Estimates for ideal, clean interfaces

ML-estimated r2SCAN+rVV10 run on Os(10-11) on top of W5Si3(100) finished: ideal work of separation (W_sep) = 4 J m⁻²